* NdLuO3 (Pnma), O migration by the interstitial mechanism, charge: -2, path: the easiest: ML-r²SCAN+U on a learned potential's paths E_mig 0.9 eV
* V2H on BAs(001): ML-r²SCAN with HSE06 band edges (remark: this method failed a lab check) n-type SBH 1.1 eV
* Hf2TiCu3Zn3 (Pnma): ML-r2SCAN estimated band-gap energy 0.0 eV
* RbSnBrCl2 (I4/mcm): ML-r²SCAN+rVV10 electron effective mass 0.27 mₑ
* Y4NS3Cl3 (Cmc21), (010) slab, from the bulk band edges: ML-r2SCAN ionisation energy 6.5 eV
* orthorhombic Rh2S3(010)/hexagonal ZnO(10-10) heterojunction: ML-r²SCAN+rVV10 with HSE06 band edges valence-band offset (film minus the substrate) 1.3 eV
* Be49C17P10 (R3m): ML-r2SCAN estimated band-gap energy 0.9 eV
* Al0.75Mg0.14P0.11O1.54 glass: ML-r²SCAN+rVV10 (remark: a learned potential made the glass) elastic modulus 133 GPa
* Fe (I4/mmm), dilute Mn dopant: ML-r2SCAN solution enthalpy referenced to the pure solute element 0.3 eV
* Sc4TeAs (P4/mbm), (310) slab: ML-r2SCAN work function Φ 3.3 eV
* Ba3Sc4O9 (R-3m), Rb incorporated on the Ba sublattice, optimal growth conditions for forming the defect: ML-r²SCAN with HSE06 band edges (remark: further charges may be stable) formation energy with the Fermi level at midgap -0.6 eV
* AcYAg2S4 (P-1): ML-r2SCAN heat of formation -1.6 eV per atom